Surrogate-model predictions for materials that may not exist.

| Crystal | Symmetry | System | Method | Remark | Result |
|---|---|---|---|---|---|
| KTb2GaS4 | Cmcm | (001) surface, from the bulk band edges | ML-r2SCAN | 4f levels left out | ionization potential (IP) 4.37 eV |
| interface between TiSb₂ and 4H-SiC(0001) | - | - | ML-r2SCAN with HSE06 band edges | this method failed a lab check | electron barrier height 1.13 eV |
| Pd₆Ir₅Cu₆Sc₅ | P6̄m2 | - | ML-r2SCAN | - | formation energy from the elements -0.54 eV atom⁻¹ |
| single-layer MoTe₂/ZrSiSe | - | - | ML-r2SCAN+rVV10 | - | unrelaxed separation energy per unit area 0.31 J/m2 |
| cubic YSe(100)/monoclinic ZrO₂(110) | - | - | ML-r2SCAN+rVV10 with HSE06 band edges | this method failed a lab check | electron barrier height 0.56 eV |
| Pnma SrHfO3(010) on R3m KBrO3(11-20) | - | - | ML-r2SCAN+rVV10 with HSE06 band edges | - | VBO (film relative to the substrate) 1.05 eV |
| amorphous Si52Al43Zr5 oxynitride with 33% N | - | - | ML-r2SCAN with HSE06's shift | a learned potential made the glass; this method failed a lab check | predicted E_Tauc 4.45 eV |
| Sr₂ZrTiGeBiO₉ | P2₁/c | - | ML-r2SCAN+U | - | hole effective mass mp* 4.8 m0 |
| OsAsS | P21/c | (101) surface, from the bulk band edges | ML-HSE06 | - | ionization potential (IP) 5.50 eV |
| In₈As₇Sb | F4̄3m | - | ML-r2SCAN+rVV10 | without LO-TO splitting | ω_max(Γ) 222 1/cm |
| cubic Fe(110)/cubic SrTiO₃(100) | - | - | ML-r2SCAN+rVV10 with HSE06 band edges | this method failed a lab check | electron barrier height 0.37 eV |
| copper titanate | R3̄ | - | ML-r2SCANh | - | static dielectric constant 21.1 |